This document contains no calculations or measurements, only machine-learned estimates of what each named method would give. Some random noise has been added.

Going by ML-estimated r2SCAN, the dopant segregation energy (best interface site relative to the semiconductor interior, negative if the interface is preferred) for Be on the Si sublattice at the W (bcc)/Si(001) interface (remark: an idealized interface) should be -2.20 eV.
In the case of the Bi-on-S substitution directly beside interstitial Au in bulk 2H-WS2, the binding energy (separated minus paired, all defects neutral) from ML-estimated HSE06 is 0.5 eV.
The entry for a pair of adjacent defects in α-Al2O3 comprising a single Si atom replacing O and a single Sc interstitial records the ML-estimated HSE06 binding energy (cost of moving the two defects far apart, all species neutral) as 5.3 eV.
ML-estimated HSE06 | a defect pair in SiGe with a single Sn atom replacing Ge next to La on the Ge sublattice | pairing energy (isolated neutral defects minus neutral pair, positive if bound) | 0.1 eV
The short answer is that the ML-estimated r2SCAN relaxed interfacial work of separation for Be(0001) deposited over 0.08 ML of P on B-ended aluminium diboride-type NbB2(0001) (remark: not checked against measurements) is about 0.9 J/m².
Here the neutral complex binding energy for the H-on-S substitution and a single Si atom replacing S side by side in monolayer WS2 is given by ML-estimated HSE06 as 0.8 eV.
Density functional theory with ML-estimated r2SCAN puts the segregation energy (best interface site versus semiconductor bulk, negative values favour pile-up) for Be occupying one Ge site at the buried interface of YSn3 (relaxed from COD 4343790)-covered Ge(001) (remark: an idealized interface) at about -0.7 eV.
When the S_O substitutional defect adjacent to Al at an interstitial site in rutile GeO2 is treated with ML-estimated HSE06, the binding energy (separated minus paired, all defects neutral) is about -0.1 eV.
According to ML-estimated r2SCAN+rVV10, the interfacial work of separation for a film of Pd(111) on SiO2(101) (α-cristobalite structure) with 9.8e14 atoms/cm² of O at the interface (remark: this method failed a lab check: a work of adhesion's change between two substrates) equals 0.3 J/m2.
The ML-estimated r2SCAN prediction for the relaxed adhesion energy (work per area to split the interface, minimized over which surface keeps the impurity) of FeB-type TiSi(210) covered first with a sheet density of 1.2e15 O atoms per cm² and then with Bi(0001) (remark: not checked against measurements) is 0.3 J/m2.
The value we adopt for the ML-estimated HSE06 pair binding energy (neutral charge states, negative if unbound) of the 1NN complex of Al at an interstitial site with the In_Si substitutional defect in silicon is about 1.4 eV.
The ML-estimated HSE06 prediction for the neutral binding energy (referenced to the two isolated neutral defects, positive if pairing is favoured) of one P atom in place of a host B atom and Pt substituting for B in adjacent positions in the zinc-blende BAs lattice is 0.8 eV.
